Surrogate-model predictions

At the ML-estimated r2SCAN+rVV10 level, the hexagonal Zn (0001)/hexagonal PtSn (10-11) interface shows a work of separation of 2.21 J/m².
At the ML-estimated r2SCAN+rVV10 level, the hexagonal BaAg5 (0001)/hexagonal FeSn (10-10) interface shows a work of separation of 1.79 J/m².
According to ML-estimated r2SCAN+rVV10, the cubic Ir (100)/hexagonal Y5Si3 (10-10) interface has a work of separation of 5.51 J/m².
At the ML-estimated r2SCAN+rVV10 level, P-3m1 SrMg2Sb2(0001) on Fm-3m NaH(100) shows a work of separation of 0.56 J/m².
At the ML-estimated r2SCAN+rVV10 level, TiN(001) on MgWO4(010) (wolframite structure) (remark: this method failed a lab check: a work of adhesion's change between two substrates) shows a work of separation of 0.75 J/m².
At the ML-estimated r2SCAN+rVV10 level, the orthorhombic CuTe (001)/hexagonal TaSi2 (0001) interface shows a work of separation of 1.25 J/m².
According to ML-estimated r2SCAN+rVV10, Al(001) on NiSi2(111) (fluorite structure) (remark: this method has passed no lab check, and failed one on pairs that react) has a work of separation of 1.95 J/m².
According to ML-estimated r2SCAN+rVV10, the orthorhombic TcP3 (100)/monoclinic Sr2B2O5 (100) interface has a work of separation of 0.57 J/m².
According to ML-estimated r2SCAN+rVV10, the monoclinic TaS3 (10-2)/trigonal Se (10-10) interface (remark: this method failed a lab check: work of separation) has a work of separation of 0.16 J/m².
According to ML-estimated r2SCAN+rVV10, the hexagonal Ti2GaC (10-10)/tetragonal HgCdTe2 (112) [zincblende (110)] interface (remark: this method failed a lab check: work of separation) has a work of separation of 1.14 J/m².
According to ML-estimated r2SCAN+rVV10, the hexagonal CoSn (10-10)/tetragonal AgGaSe2 (101) interface (remark: this method failed a lab check: work of separation) has a work of separation of 1.48 J/m².
According to ML-estimated r2SCAN+rVV10, the cubic ScN (100)/tetragonal InGaSb2 (100) [zincblende (110)] interface has a work of separation of 0.52 J/m².